Estimates for ideal, clean interfaces

crystal & method & work of separation [J/m²] \\
\hline
monoclinic CoGe(110) grown on cubic NiMnSb(111) & ML-estimated r2SCAN+rVV10 & 3.38 \\